Surrogate-model predictions:

Task: estimate the ML-r2SCAN+rVV10 result for Sb(0001) deposited on scheelite-structured LiYF4(112) (remark: this method failed a lab check).
Answer: work of separation 0.20 J/m²

Q: What does ML-r2SCAN+rVV10 give for CuAu(101) on Al-ended Ti2AlC(0001) (211 MAX structure) (remark: this method failed a lab check)?
A: The work of separation is 2.96 J/m².

Q: What does ML-r2SCAN+rVV10 give for Co(0001) on CaMoO4(001) (scheelite structure) (remark: this method failed a lab check)?
A: The work of separation is 0.88 J/m².

Q: What does ML-r2SCAN+rVV10 give for Sn(100) deposited on K2NiF4-structured Sr2TiO4(001) (remark: this method failed a lab check)?
A: The work of separation is 0.73 J/m².

Q: What does ML-r2SCAN+rVV10 give for Mo(110) deposited on orthorhombic perovskite-structured NaTaO3(010) (remark: this method failed a lab check)?
A: The work of separation is 0.86 J/m².

Q: What does ML-r2SCAN+rVV10 give for CuZn(110) deposited on ruthenium diboride-structured OsB2(110) (remark: this method failed a lab check)?
A: The work of separation is 3.12 J/m².

Task: estimate the ML-r2SCAN+rVV10 result for Li(110) deposited on Ga2O3(01−12) (corundum type) (remark: this method failed a lab check).
Answer: work of separation 2.28 J/m²

Q: What does ML-r2SCAN+rVV10 give for Ag(111) on Y2O3(110) (bixbyite structure) (remark: this method failed a lab check)?
A: The work of separation is 0.88 J/m².

Task: estimate the ML-r2SCAN+rVV10 result for Li(110) deposited on pseudobrookite-structured Ta3N5(110) (remark: this method failed a lab check).
Answer: work of separation 1.82 J/m²

Task: estimate the ML-r2SCAN+rVV10 result for Cu3Au(111) deposited on TiSi2(111) (C54 type) (remark: this method failed a lab check).
Answer: work of separation 2.50 J/m²

Task: estimate the ML-r2SCAN+rVV10 result for Sc(0001) deposited on rock salt-structured ScN(001) (remark: this method failed a lab check).
Answer: work of separation 1.99 J/m²

Task: estimate the ML-r2SCAN+rVV10 result for Ni(111) on Ta2Si(112) (CuAl2 structure) (remark: this method failed a lab check).
Answer: work of separation 4.57 J/m²